A fitted model's guesses for materials that may not exist (not calculations).

1. Ca2MgAg in P6/mmm: ML-DFT (r2SCAN) (remark: probably metallic, and in good metals electrons carry most of the heat) minimum lattice thermal conductivity 0.448 W/(m K)
2. Mn3FeGa11 in P6/mmm: ML-DFT (r2SCAN) size of the spin polarisation at Fermi level 0.7 %
3. KVCl6 in R-3m: ML-r2SCAN+SOC conduction spin splitting 0.0 meV
4. Mg2Sc2O5 in Ima2: ML-DFT (r2SCAN) hole density of states mass 2.35 m_e